Neural-network predictions for real and hypothetical materials (not calculations).

Calculations on YIr on InAlAs2(001) with ML-r²SCAN with HSE06 band edges (remark: this method failed a lab check) yield a Schottky barrier Φn of 0.26 eV. With ML-r2SCAN meta-GGA, we obtain for non-crystalline Ta4Mo (remark: a learned potential made the glass; the modulus is about 15% above a fully relaxed glass's) a Young modulus of 145 GPa. With ML-r2SCAN meta-GGA, we obtain for EuEr11In6Si5 (No. 12) (remark: 4f levels left out) a predicted VBM–CBM gap of 0.00 eV. With ML-r²SCAN+rVV10 with HSE06 band edges, we obtain for the TiSe2/ML ZrS2 junction (remark: this method failed a lab check) a Schottky barrier Φn of 0.48 eV.